Ca2VRu3B4 in P-4m2, neutral Ca vacancy, Ca-rich by ML-r2SCAN -> ΔEf 3.46 eV
trigonal CsTl7Sb4O2 in No. 162 by ML-r2SCAN+rVV10 -> rigidity modulus 11.1 GPa
monoclinic Ba3Lu4NbGa6Co10 in No. 12 by ML-r2SCAN -> estimated band gap Eg 0.00 eV
orthorhombic K2CsInAs2 (010) surface in No. 64 by ML-r2SCAN -> ionisation energy 1.99 eV
triclinic Te3SeO8(001) grown on hexagonal ZnO(10-10) by ML-r2SCAN+rVV10 with HSE06 band edges -> VBO (Te3SeO8 − ZnO) -0.31 eV
ZrNi2Ga on top of AlGaN2(10-10) by ML-r2SCAN with HSE06 band edges (remark: this method failed a lab check) -> Schottky barrier height for electrons 1.76 eV
amorphous Al42Se34Te24 by ML-r2SCAN+rVV10 (remark: a learned potential made the glass) -> mass density (ρ) 4.18 g/cm³
monoclinic Na3SnTe3 in No. 15 by ML-r2SCAN -> high-frequency dielectric constant ε∞ (r2SCAN) 6.07
trigonal In3Pd13Au6Se4 in No. 162 by ML-r2SCAN -> estimated band gap Eg 0.00 eV
tetragonal BiGa15Te8Se32 in No. 82 by ML-HSEsol -> E_f -0.48 eV/atom
orthorhombic Fe4GaTa5 in No. 47 by ML-r2SCAN -> incompressibility 192 GPa
trigonal Be2V(PO4)2 in No. 147 by ML-HSE06 -> estimated band gap Eg 4.46 eV
BaAs2P in C2/m by ML-G0W0 with spin-orbit coupling -> estimated band gap Eg 1.02 eV
trigonal IrNb3C2 (0001) surface in No. 164 by ML-r2SCAN -> E_ads of NH3 (r2SCAN) -1.10 eV
orthorhombic Ca3Ga8 in No. 71 by ML-r2SCAN -> Drude plasma frequency 4.12 eV
monoclinic Sc2Mn2Si2C in No. 12 by ML-PBEsol -> estimated band gap Eg 0.00 eV